Machine-learning estimates for materials that may not exist (not calculations)

When amorphous Si0.8Ga0.2O1.9 on monolayer MoSe2 is calculated with ML-r2SCAN with hybrid band edges (remark: a learned potential made the glass; this method failed a lab check), the conduction-band offset ΔEc (barrier for electrons) is 1.71 eV. We ran ML-r2SCAN with hybrid band edges on a film of Hf₀.₈Al₀.₂O₁.₉ on SiGe₃ (remark: a learned potential made the glass; this method failed a lab check) and found that its conduction-band offset ΔEc (barrier for electrons) is 2.44 eV. We ran ML-r2SCAN with hybrid band edges on a film of BeO on SiGe₃ (remark: a learned potential made the glass; this method failed a lab check) and found that its conduction-band offset ΔEc (barrier for electrons) is 3.86 eV. We ran ML-r2SCAN with hybrid band edges on a film of Sc₀.₉Be₀.₁O₁.₄₅ on MoTe₂ monolayer (remark: a learned potential made the glass; this method failed a lab check) and found that its conduction-band offset ΔEc (barrier for electrons) is 2.36 eV. When a film of La₀.₈Al₀.₂O₁.₂₉N₀.₁₄ on GaN is calculated with ML-r2SCAN with hybrid band edges (remark: a learned potential made the glass; this method failed a lab check), the conduction-band offset ΔEc (barrier for electrons) is 1.53 eV. We ran ML-r2SCAN with hybrid band edges on amorphous Y0.9Hf0.1O1.55 on GaSb (remark: a learned potential made the glass; this method failed a lab check) and found that its conduction-band offset ΔEc (barrier for electrons) is 2.09 eV. When a film of Ga₀.₈Ba₀.₂O₁.₄ on 4H-SiC is calculated with ML-r2SCAN with hybrid band edges (remark: a learned potential made the glass; this method failed a lab check), the conduction-band offset ΔEc (barrier for electrons) is -0.60 eV. When a film of Ge₂Sc₂O₇ on MoTe₂ monolayer is calculated with ML-r2SCAN with hybrid band edges (remark: a learned potential made the glass; this method failed a lab check), the conduction-band offset ΔEc (barrier for electrons) is 1.01 eV. We ran ML-r2SCAN with hybrid band edges on a film of Si₀.₇Al₀.₃O₁.₈₅ on InGaAs₂ (remark: a learned potential made the glass; this method failed a lab check) and found that its conduction-band offset ΔEc (barrier for electrons) is 4.51 eV. We ran ML-r2SCAN with hybrid band edges on amorphous BaTiO3 on GaN (remark: a learned potential made the glass; this method failed a lab check) and found that its conduction-band offset ΔEc (barrier for electrons) is 1.84 eV. We ran ML-r2SCAN with hybrid band edges on amorphous Si0.7Hf0.3O1.71N0.19 on Si (remark: a learned potential made the glass; this method failed a lab check) and found that its conduction-band offset ΔEc (barrier for electrons) is 2.21 eV. When a film of Sc₀.₆La₀.₄O₁.₅ on GaN is calculated with ML-r2SCAN with hybrid band edges (remark: a learned potential made the glass; this method failed a lab check), the conduction-band offset ΔEc (barrier for electrons) is 1.74 eV. We ran ML-r2SCAN with hybrid band edges on a film of In₀.₈La₀.₂O₁.₅ on 4H-SiC (remark: a learned potential made the glass; this method failed a lab check) and found that its conduction-band offset ΔEc (barrier for electrons) is -1.85 eV. We ran ML-r2SCAN with hybrid band edges on a film of MgO on Si₃Ge (remark: a learned potential made the glass; this method failed a lab check) and found that its conduction-band offset ΔEc (barrier for electrons) is 1.63 eV. When a film of ZrₓHf₁₋ₓO₂ (x = 0.6) on Si is calculated with ML-r2SCAN with hybrid band edges (remark: a learned potential made the glass; this method failed a lab check), the conduction-band offset ΔEc (barrier for electrons) is 1.21 eV. When a film of La₀.₈Pd₀.₂O₁.₆ on Si is calculated with ML-r2SCAN with hybrid band edges (remark: a learned potential made the glass; this method failed a lab check), the conduction-band offset ΔEc (barrier for electrons) is 1.20 eV. When a film of Nb₀.₉Sc₀.₁O₂.₄ on GaAs is calculated with ML-r2SCAN with hybrid band edges (remark: a learned potential made the glass; this method failed a lab check), the conduction-band offset ΔEc (barrier for electrons) is 0.63 eV. When a film of La₀.₈Ta₀.₂O₁.₇ on InSb is calculated with ML-r2SCAN with hybrid band edges (remark: a learned potential made the glass; this method failed a lab check), the conduction-band offset ΔEc (barrier for electrons) is 3.29 eV. When a film of Dy₀.₅Hf₀.₅O₁.₅N₀.₁₇ on GaP is calculated with ML-r2SCAN with hybrid band edges (remark: a learned potential made the glass; this method failed a lab check; 4f levels left out), the conduction-band offset ΔEc (barrier for electrons) is 1.30 eV. When amorphous Mg0.7Ga0.3O1.15 on 4H-SiC is calculated with ML-r2SCAN with hybrid band edges (remark: a learned potential made the glass; this method failed a lab check), the conduction-band offset ΔEc (barrier for electrons) is -0.47 eV. When a film of Y₀.₉La₀.₁O₁.₅ on SiGe is calculated with ML-r2SCAN with hybrid band edges (remark: a learned potential made the glass; this method failed a lab check), the conduction-band offset ΔEc (barrier for electrons) is 1.95 eV. We ran ML-r2SCAN with hybrid band edges on a film of Nb₀.₉N₀.₁O₂.₅ on GaN (remark: a learned potential made the glass; this method failed a lab check) and found that its conduction-band offset ΔEc (barrier for electrons) is 0.75 eV. We ran ML-r2SCAN with hybrid band edges on a film of Si₀.₇Y₀.₃O₁.₅₉N₀.₁₈ on InAs (remark: a learned potential made the glass; this method failed a lab check) and found that its conduction-band offset ΔEc (barrier for electrons) is 4.23 eV. When a film of GeₓZr₁₋ₓO₂ (x = 0.9) on 4H-SiC is calculated with ML-r2SCAN with hybrid band edges (remark: a learned potential made the glass; this method failed a lab check), the conduction-band offset ΔEc (barrier for electrons) is 0.19 eV. When a film of HfₓSi₁₋ₓO₂ (x = 0.8) on GaN is calculated with ML-r2SCAN with hybrid band edges (remark: a learned potential made the glass; this method failed a lab check), the conduction-band offset ΔEc (barrier for electrons) is 2.31 eV. When amorphous Y0.6Hf0.4O1.7 on 4H-SiC is calculated with ML-r2SCAN with hybrid band edges (remark: a learned potential made the glass; this method failed a lab check), the conduction-band offset ΔEc (barrier for electrons) is 0.36 eV. We ran ML-r2SCAN with hybrid band edges on amorphous Nb0.9Hf0.1O2.45 on Ge (remark: a learned potential made the glass; this method failed a lab check) and found that its conduction-band offset ΔEc (barrier for electrons) is 1.10 eV. When amorphous Be0.5Lu0.5O0.76N0.33 on GaN is calculated with ML-r2SCAN with hybrid band edges (remark: a learned potential made the glass; this method failed a lab check), the conduction-band offset ΔEc (barrier for electrons) is 1.40 eV. We ran ML-r2SCAN with hybrid band edges on amorphous Ge0.9Si0.1O2 on 4H-SiC (remark: a learned potential made the glass; this method failed a lab check) and found that its conduction-band offset ΔEc (barrier for electrons) is 0.28 eV. When a film of Ta₂Hf₂O₉ on GaN is calculated with ML-r2SCAN with hybrid band edges (remark: a learned potential made the glass; this method failed a lab check), the conduction-band offset ΔEc (barrier for electrons) is 1.53 eV. When a film of Ho₀.₉B₀.₁O₁.₅ on GaN is calculated with ML-r2SCAN with hybrid band edges (remark: a learned potential made the glass; this method failed a lab check; 4f levels left out), the conduction-band offset ΔEc (barrier for electrons) is 1.55 eV. We ran ML-r2SCAN with hybrid band edges on a film of ZnO on InAlAs₂ (remark: a learned potential made the glass; this method failed a lab check) and found that its conduction-band offset ΔEc (barrier for electrons) is -0.64 eV.